Surrogate-model predictions

{"compound": "Ibam SiSe2(110) on Fm-3m BaO(100)", "method": "surrogate r2SCAN+rVV10", "work of separation W_sep [J/m2]": 0.26}
{"compound": "P6/mmm YGa2(10-11) on Pnma PrScO3(001)", "method": "surrogate r2SCAN+rVV10", "remark": "this method failed a lab check: work of separation", "work of separation W_sep [J/m2]": 1.49}
{"compound": "hexagonal AuSn(10-10)/orthorhombic Pd3Te2(021) interface", "method": "surrogate r2SCAN+rVV10", "work of separation W_sep [J/m2]": 1.74}
{"compound": "cubic ScB12(110)/rhombohedral Ni3Se2(01-12) interface", "method": "surrogate r2SCAN+rVV10", "work of separation W_sep [J/m2]": 1.65}